ML-r2SCAN+U+rVV10 and HSE06 predicts that rubidium manganese bromide (Rb2MnBr4) (Pnma) has an ε_∞ of 2.72.
ML-r²SCAN predicts that Ra2RhNbO6 (Fm-3m) has an ε_∞ of 6.71.
ML-r²SCAN predicts that ordered KSn0.5Si1.5As3 (C2/c) has an ε_elec from r2SCAN of 8.7.
ML-HSE gives CGa2S (P-4m2) an ε_∞ of 7.18.
ML-r²SCAN gives yttrium protactinium oxide (YPaO4) (P21/c) an ε_∞ of 4.71.
ML-HSE gives C14H15FO3S (P-1) an ε_∞ of 2.70.
ML-r²SCAN predicts that Y2In5Sb3Te6Se7 (R3m) has an ε_elec from r2SCAN of 14.9.
ML-r2SCAN and r2SCAN+rVV10 predicts that silver dicyanamide (Cmcm) has an ε_∞ of 3.76.
ML-r2SCAN and r2SCAN+rVV10 predicts that tin(II) iodide (P-3m1) has an ε_∞ of 6.53.
ML-HSE predicts that Cs3KPo2O6 (P-3m1) has an ε_∞ of 2.95.
ML-HSE gives Cd2HgS3SiTe (Cm) an ε_∞ of 6.89.
ML-r2SCAN and r2SCAN+rVV10 predicts that CaAg2SnS4 (P-42m) has an ε_∞ of 5.48.
ML-r²SCAN predicts that S2SeY2 (Cc) has an ε_elec from r2SCAN of 6.36.
ML-HSE predicts that C2Cl4F12In8MgO6 (P-1) has an ε_∞ of 3.06.
ML-HSE predicts that Y3AlBi6Te6Se9 (I4/mmm) has an ε_∞ of 14.5.
ML-r²SCAN gives Al2P4SiZn (I-42m) an ε_elec from r2SCAN of 8.3.
ML-r²SCAN predicts that Ac2F6OSe2Y2 (P63/mcm) has an ε_∞ of 4.24.
ML-HSE gives Ac6Ga5LaO24Sc3Y (C2) an ε_∞ of 4.17.
ML-HSE gives strontium hydride chloride (P4/nmm) an ε_∞ of 3.29.
ML-HSE gives cerium indium oxide (CeInO3) (Pbam) an ε_∞ of 4.30.
ML-r²SCAN gives Na2C3O2 (C2/c) an ε_∞ of 2.47.
ML-r²SCAN gives Be3CN9PSi5 (R3) an ε_∞ of 4.29.
ML-r2SCAN and r2SCAN+rVV10 predicts that bismuth telluride (R-3m) has an ε_∞ of 23.9.
ML-r²SCAN gives As7BiS48Sb24 (Cm) an ε_∞ of 9.8.
ML-HSEsol gives thallium strontium hafnium telluride (Tl2SrHfTe4) (I-42m) an ε_∞ of 7.80.
ML-HSE predicts that rubidium palladium telluride (Rb2PdTe2) (Immm) has an ε_∞ of 6.21.
ML-r²SCAN predicts that lanthanum bismuth oxide (LaBiO3) (Pnma) has an ε_∞ of 5.10.
ML-r²SCAN predicts that calcium magnesium sulfide (CaMgS2) (R-3m) has an ε_elec from r2SCAN of 4.78.
ML-HSE gives barium pyrovanadate (Pma2) an ε_∞ of 3.36.
ML-HSE gives rubidium neodymium sulfide (RbNdS2) (R-3m) an ε_∞ of 4.39.
ML-r²SCAN predicts that magnesium beryllium selenide (MgBe3Se4) (P-43m) has an ε_elec from r2SCAN of 5.26.
ML-r²SCAN gives GeS3Sn (Pm-3n) an ε_∞ of 6.72.